Values estimated by a neural network (not first-principles results):

Formula	Symmetry	Case	Theory	Remark	ε(1+/0) − E<sub>v</sub> [eV]
LiInAlSbO<sub>6</sub>	Pna2<sub>1</sub>	Sn<sub>In</sub>	ML-HSE06	further charges may be stable	4.1
ZnSiO<sub>3</sub>	C2/c	H<sub>O</sub>	ML-r²SCAN with HSE06 band edges	further charges may be stable	4.5
tetragonal AgCu2PSe4	I-42m, #121	Dy atom occupying a Cu lattice site	ML-DD-RSH-CAM	further charges may be stable; 4f levels left out	1.0
GaAsO<sub>4</sub>	P-1	v<sub>O</sub>	ML-DD-RSH-CAM	further charges may be stable	3.5
gallium aluminum selenide Ga<sub>5</sub>Al<sub>3</sub>Se<sub>12</sub>	R3m	v<sub>Se</sub>	ML-r²SCAN+rVV10 with HSE06 band edges	further charges may be stable	0.7
Ag2GaAlO4	P-3m1	F on O's site	ML-HSE06	further charges may be stable	2.4
Zn<sub>4</sub>TeSe<sub>3</sub>	P-43m	substitutional vanadium impurity at the Zn site	ML-HSE06	further charges may be stable	1.0
Cs2BeSiTe4	I-42m	P on Si's site	ML-HSE06	further charges may be stable	1.0